Estimated by a model fitted to DFT

Compound, Space group, Case, Method, Result
monoclinic HfO2, P21/c, Re on Hf's site next to interstitial Cu, ML-estimated HSE06, reaction energy gain for Re_Hf(+2) + Cu_i(+2) → Re_Hf–Cu_i(+4) -0.58 eV
wurtzite AlN, -, nearest-neighbour configuration of Cl at a site normally held by N and As on the Al sublattice, ML-HSE06, binding energy (attraction positive) for As_Al(0) + Cl_N(0) → As_Al–Cl_N(0) 3.01 eV